Estimates for ideal, clean interfaces

orthorhombic Mo2C(010)/monoclinic TiS3(001) junction by estimated r2SCAN+rVV10 (remark: this method failed a lab check: work of separation) -> work of separation 2.2 J/m²
rhombohedral NiS(02-21)/tetragonal CoPt(001) junction by estimated r2SCAN+rVV10 -> work of separation 3.3 J/m²
trigonal Ge2Sb2Te5(0001)/monoclinic XeF3(10-1) junction by estimated r2SCAN+rVV10 -> work of separation 1 J/m²
rhombohedral CaGa2As2(10-14)/cubic ZnAl2O4(111) junction by estimated r2SCAN+rVV10 -> work of separation 2 J/m²
rhombohedral Bi(0001)/orthorhombic TlF3(101) junction by estimated r2SCAN+rVV10 (remark: this method failed a lab check: work of separation) -> work of separation 1.3 J/m²
cubic RbGeI3(110)/tetragonal Bi2O2Se(103) junction by estimated r2SCAN+rVV10 -> work of separation 0.2 J/m²
cubic SrMg(100)/cubic NbRh3(100) junction by estimated r2SCAN+rVV10 -> work of separation 3.3 J/m²
trigonal AgScSe2(0001)/orthorhombic Cu2CdSiSe4(010) junction by estimated r2SCAN+rVV10 -> work of separation 0.8 J/m²
hexagonal TaB2(10-11)/tetragonal TiAl(001) junction by estimated r2SCAN+rVV10 -> work of separation 4.8 J/m²
Im-3m Ir3Ge7(100) on I4/mmm Ba2PbO4(001) by estimated r2SCAN+rVV10 (remark: this method failed a lab check: work of separation) -> work of separation 1.7 J/m²
P4/nmm ZrSiSe(001) on P21/m ZrSe3(001) by estimated r2SCAN+rVV10 (remark: this method failed a lab check: work of separation) -> work of separation 0.3 J/m²
Fm-3m LiBr(100) on I4/m XeIF7(001) by estimated r2SCAN+rVV10 -> work of separation 0.2 J/m²
P63mc InN(11-20) on I-42d CdGeAs2(100) by estimated r2SCAN+rVV10 -> work of separation 1.4 J/m²
cubic V3Ge(100)/cubic Ag2O(100) junction by estimated r2SCAN+rVV10 (remark: this method failed a lab check: work of separation) -> work of separation 4.3 J/m²
tetragonal Pt2Si(100)/cubic Mg3NF3(100) junction by estimated r2SCAN+rVV10 (remark: this method failed a lab check: work of separation) -> work of separation 1.3 J/m²
hexagonal MoTe2(0001)/cubic K2Se(111) junction by estimated r2SCAN+rVV10 -> work of separation 0.2 J/m²
hexagonal TiSe(10-10)/cubic Li2S(111) junction by estimated r2SCAN+rVV10 (remark: this method failed a lab check: work of separation) -> work of separation 0.3 J/m²
orthorhombic Ni2Si(101)/rhombohedral RbNdSe2(0001) junction by estimated r2SCAN+rVV10 (remark: this method failed a lab check: work of separation) -> work of separation 0.5 J/m²
hexagonal NbN(10-10)/hexagonal Y5Ge3(0001) junction by estimated r2SCAN+rVV10 -> work of separation 2.1 J/m²
orthorhombic Cu2GeTe3(101)/trigonal Ho2O2Se(0001) junction by estimated r2SCAN+rVV10 (remark: this method failed a lab check: work of separation) -> work of separation 0.6 J/m²
hexagonal Ti3Al(0001)/cubic Ti3AlC(111) junction by estimated r2SCAN+rVV10 -> work of separation 5.6 J/m²
orthorhombic ZrPtGe(001)/cubic Ac(111) junction by estimated r2SCAN+rVV10 -> work of separation 3 J/m²
cubic NdCd(110)/orthorhombic NiSb2(010) junction by estimated r2SCAN+rVV10 -> work of separation 2.2 J/m²
P63/mcm Hf5Si3(10-10) on I41/amd YSi2(001) by estimated r2SCAN+rVV10 -> work of separation 3.4 J/m²